| compound | symmetry | theory | remark | result |
|---|---|---|---|---|
| Mg₃ScPt₄ | Pmmm | ML-r2SCAN | - | bulk modulus K 135 GPa |
| a-SiO₂/(Lu,Sr)Ox/a-HfO₂ (Lu:Sr = 50:50 in the interlayer) | - | ML-r2SCAN | a learned potential made the glass; this method failed a lab check; the HfO2 is largely crystalline | Vth change -0.751 V |